{"compound": "hexagonal HoZnPO", "space_group": "P6₃mc, hexagonal", "method": "ML-r2SCAN+rVV10", "remark": "without LO-TO splitting", "maximum zone-center phonon frequency (no LO-TO splitting) [cm^-1]": 554}
{"compound": "monoclinic CsErP₂O₇", "space_group": "P2₁/c, monoclinic", "method": "ML-DFT-r2SCAN", "remark": "without LO-TO splitting", "maximum zone-center phonon frequency (no LO-TO splitting) [cm^-1]": 1239}